These calculated values have been blurred a little, so none is exact.

In this work, the partitioning energy (bulk Ge minus bulk Si) for O_i at the Ge/Si(111) heterointerface (1.95×10¹⁴ atoms/cm²) at the approximate HSE06 level is about 1.45 eV.
For a system consisting of substitutional Zn on Ge or Si sites at the Si0.75Ge0.25/Si(001) interface (1.69×10¹⁴ atoms/cm²) (remark: the alloy is an ordered stand-in), the approximate HSE06 impurity energy in bulk Si0.75Ge0.25 relative to bulk silicon is -0.45 eV.
We consider the Si0.5Ge0.5/Ge(001) heterojunction with an interfacial Ge or Si atom replaced by Al (1.55×10¹⁴ atoms/cm²) (remark: the alloy is an ordered stand-in), for which the approximate HSE06 impurity energy in bulk Si0.5Ge0.5 relative to bulk germanium is 0.37 eV.
If approximate HSE06 is used for N in place of As at the interface of AlAs on GaAs(001) (1.56×10¹⁴ per cm²), the resulting dopant energy in bulk AlAs relative to bulk GaAs is about -1.2 eV.
For a system consisting of the bromine interstitial defect at the interface formed by Si0.5Ge0.5 on the (001) face of germanium (1.55×10¹⁴ atoms/cm²) (remark: the alloy is an ordered stand-in), the approximate HSE06 impurity energy in bulk Si0.5Ge0.5 relative to bulk germanium is about -0.1 eV.
Within the approximate r2SCAN approximation, the dopant energy in bulk In0.25Ga0.75As relative to bulk GaAs for Mg in place of Ga or In at the interface of In0.25Ga0.75As on GaAs(001) (1.56×10¹⁴ per cm²) takes the value about -0.18 eV.
For Sn in place of Ge or Si at the interface of Ge on Si0.25Ge0.75(001) (1.59×10¹⁴ per cm²) (remark: the alloy is an ordered stand-in), the energy of transfer from bulk Si0.25Ge0.75 to bulk germanium at the approximate r2SCAN level of theory is -0.11 eV.
Question: For substitutional Al on Ge or Si sites at the Si0.5Ge0.5/Si(001) interface (1.69×10¹⁴ atoms/cm²) (remark: the alloy is an ordered stand-in), what is the impurity energy in bulk Si0.5Ge0.5 relative to bulk silicon in approximate HSE06? Answer: about -0.47 eV.
The value we adopt for the approximate r2SCAN dopant energy in bulk In0.5Al0.5As relative to bulk InP of Mg in place of Al or In at the interface of In0.5Al0.5As on InP(001) (1.43×10¹⁴ per cm²) is 0.1 eV.
If approximate r2SCAN is used for Mn substituting for Ga or In at the In0.5Ga0.5P/GaAs(001) interface (1.56×10¹⁴ atoms/cm²), the resulting dopant energy in bulk In0.5Ga0.5P relative to bulk GaAs is about -0.2 eV.
The partitioning energy (bulk Ge minus bulk Si) obtained with approximate r2SCAN for Al in place of Ge or Si at the interface of Ge on Si(001) (1.69×10¹⁴ per cm²) is about -0.77 eV.
For the impurity energy in bulk Si0.75Ge0.25 relative to bulk silicon for substitutional Se on Ge or Si sites at the Si0.75Ge0.25/Si(110) interface (1.19×10¹⁴ atoms/cm²) (remark: the alloy is an ordered stand-in), the approximate HSE06 value is about -0.06 eV.
With approximate r2SCAN, the impurity energy in bulk Si0.5Ge0.5 relative to bulk germanium for the sodium interstitial defect at the interface formed by Si0.5Ge0.5 on the (001) face of germanium (1.55×10¹⁴ atoms/cm²) (remark: the alloy is an ordered stand-in) is -0.12 eV.
As for N substituting for As at the AlAs/GaAs(001) heterointerface (1.56×10¹⁴ atoms/cm²), the dopant energy in bulk AlAs relative to bulk GaAs with approximate HSE06 comes out at -1.20 eV.
The entry for N substituting for As at the In0.5Al0.5As/In0.5Ga0.5As(001) heterointerface (1.44×10¹⁴ atoms/cm²) records the approximate r2SCAN dopant energy in bulk In0.5Al0.5As relative to bulk In0.5Ga0.5As as about -0.61 eV.
